These calculated values have been blurred a little, so none is exact

compound; symmetry; system; functional; remark; result
polar orthorhombic HfO2; -; complex of a C_O substitution and a vacant oxygen site; approximate HSE06; "the host may rearrange around C_O–v_O(+8); C_O–v_O(+8) may not be converged; the host may rearrange around C_O(+6); C_O(+6) may not be converged"; binding energy (positive if they attract) (C_O(+6) + v_O(+2) → C_O–v_O(+8)) -2.48 eV
4H-SiC; P63mc; single N interstitial next to O at an interstitial site; approximate HSE06; "N_i–O_i can rearrange into a lower defect; N_i can rearrange into a lower defect"; binding energy (positive if they attract) (N_i(+1) + O_i(+1) → N_i–O_i(+2)) 2.31 eV
beta-Ga2O3; C2/m; Cl substituting for O immediately neighbouring one Ge atom in place of a host Ga atom; approximate HSE06; -; binding energy of the pair in charge state 0 -0.22 eV